Surrogate-model predictions

Within ML-estimated r²SCAN+rVV10, the rock-salt ThSe (100)/hexagonal YCu5 (0001) interface is found to have a work of separation W_sep of 1.85 J m-2. the bcc Cr (100)/cubic ScS (100) interface was studied in ML-estimated r²SCAN+rVV10, where its work of separation W_sep equals 1.51 J m-2.